Output of a DFT surrogate for possibly hypothetical materials (not simulated directly):

Q: What does ML-r²SCAN give for a film of Sc$_{3}$CoC$_{4}$ on β-Ga$_{2}$O$_{3}$($\bar{2}$01)?
A: The energy per unit interface area is -3.94 J/m^2.

Task: estimate the ML-r²SCAN result for Nb1 Ni1 P3 W1 [No. 12].
Answer: bulk elastic modulus 196 GPa